Learned estimates of DFT results.

ML-r2SCAN+rVV10 predicts that C2/c LuNbO4(110) on Pnnm RuAs2(010) (remark: this method failed a lab check) has a work of separation of 0.62 J/m². ML-DFT-PBEsol gives CoV7(301) surface in I4/mmm a work function of 4.72 eV. ML-r2SCAN with hybrid band edges predicts that amorphous Si3N4 on InP (remark: a learned potential made the glass; this method failed a lab check) has an electron barrier of 2.54 eV. an ML model of a dielectric-dependent hybrid with spin–orbit coupling predicts that β-Ga2O3/β-AlGaO3 (substrate: β-Al1.5In0.25Ga0.25O3(010)) (remark: this method failed a lab check) has a hole barrier from the first layer into the second of 0.01 eV.